# Estimates from a network trained on simulations

ML-r²SCAN with HSE06 band edges run on 3C-SiC(001) covered by AuZn (remark: this method failed a lab check) finished: Ec − EF at the interface = 0.47 eV
ML-r²SCAN with HSE06 band edges run on SiGe(001) covered by HfMo2 (remark: this method failed a lab check) finished: Ec − EF at the interface = 0.48 eV